These calculated values have been blurred a little, so none is exact

[approximate HSE06] wurtzite GaN (space group P63mc), B on Ga's site next to B on Ga's site: binding energy (positive if they attract) (between neutral defects) = 0.03 eV
[approximate HSE06] wurtzite aluminium nitride (space group P6₃mc), Si_Al-Be_Al associate: binding energy (positive if they attract) (Be_Al(-1) + Si_Al(+1) → Be_Al–Si_Al(0)) = 0.49 eV
[approximate HSE06] anatase titanium(IV) oxide, Hᵢ-V_Ti associate (remark: the host may rearrange around v_Ti(0)): binding energy (positive if they attract) (Fermi level at mid-gap) = 1.2 eV
[approximate HSE06] diamond cubic elemental silicon (space group Fd3̄m), Sb_Si-Pt_Si associate: binding energy (positive if they attract) (between neutral defects) = 1.2 eV
[approximate HSE06] tetragonal rutile tin(IV) oxide, V_O-Al_Sn associate: binding energy (positive if they attract) (Al_Sn(-1) + v_O(+2) → Al_Sn–v_O(+1)) = 1.58 eV
[approximate HSE06] 2H-tungsten(IV) selenide, V_W-O_Se associate: binding energy (positive if they attract) (O_Se(0) + v_W(-3) → O_Se–v_W(-3)) = -0.03 eV
[approximate HSE06] ordered Hf₀.₅Zr₀.₅O₂ (space group Pc), Sc_Hf-N_O associate, an ordered alloy: binding energy (positive if they attract) (N_O(+3) + Sc_Hf(-1) → N_O–Sc_Hf(+2)) = 1.15 eV
[approximate HSE06] α-quartz germanium(IV) oxide (space group P3₁21), Hᵢ-F_O associate: binding energy (positive if they attract) (F_O(-1) + H_i(+1) → F_O–H_i(0)) = 1.25 eV
[approximate HSE06] 2H-tungsten(IV) sulfide, Hᵢ-O_S associate: binding energy (positive if they attract) (Fermi level at the valence band's top) = 0.8 eV
[approximate HSE06] C (space group Fd-3m), B on C's site next to P on C's site: binding energy (positive if they attract) (Fermi level at the valence band's top) = 0.76 eV
[approximate HSE06] monoclinic gallium sesquioxide, Gaᵢ-N_O associate: binding energy (positive if they attract) (Fermi level at the conduction band's bottom) = 1.04 eV
[approximate HSE06] α-SnO (space group P4/nmm), F on O's site next to In on Sn's site: binding energy (positive if they attract) (F_O(+1) + In_Sn(-1) → F_O–In_Sn(0)) = 0.8 eV